{"compound": "MgNiPdF6", "space_group": "No. 163", "system": "Mg–Ni antisite pair, charge: 0", "method": "ML-r2SCAN", "formation energy of a close antisite pair [eV]": 0.2}
{"compound": "titanium(IV) nitride", "space_group": "No. 220", "system": "chromium dopant on a titanium site (Cr(Ti))", "method": "ML-r2SCAN with HSE06 band edges", "remark": "further charges may be stable", "(+/0) defect level above the top of the valence band [eV]": 0.4}
{"compound": "film of Fm-3m Ag(100) on Cmc21 Rb2S3(010)", "method": "ML-r2SCAN+rVV10", "remark": "this method failed a lab check", "work of separation per unit area [J/m2]": 0.6}
{"compound": "Rb2OsCl4F2", "space_group": "No. 139", "method": "ML-r2SCAN+rVV10", "mh* [m_e]": 3.1}
{"compound": "Ni2Hf3Zr2O12", "space_group": "No. 2", "method": "ML-r2SCAN", "remark": "without LO-TO splitting", "top zone-centre optical mode [cm⁻¹]": 743}
{"compound": "SrPdIrO6", "space_group": "C2/m", "method": "ML-r2SCAN", "bulk modulus B [GPa]": 97}
{"compound": "CuCaNaF6", "space_group": "No. 149", "method": "ML-HSE06", "predicted band gap [eV]": 4.3}
{"compound": "(110) KNaSn2O3 surface", "space_group": "No. 198", "method": "ML-r2SCAN", "surface energy per unit area [J/m2]": 0.5}
{"compound": "tellurium disulfide", "space_group": "No. 164", "method": "ML-HSE06+D3", "predicted band gap [eV]": 0.5}
{"compound": "CuAl31O48", "space_group": "No. 131", "method": "ML-r2SCAN", "electron effective mass [m_e]": 9}
{"compound": "film of I4/mmm TiAl3(112) on I41/a BaWO4(001)", "method": "ML-r2SCAN+rVV10", "remark": "this method failed a lab check", "work of separation per unit area [J/m2]": 1.0}
{"compound": "In0.5Al0.5As/GaAs0.125Sb0.875 on InP(001)", "method": "ML-HSE06 + spin-orbit coupling", "remark": "this method failed a lab check", "VBM of In0.5Al0.5As relative to GaAs0.125Sb0.875 [eV]": -1.0}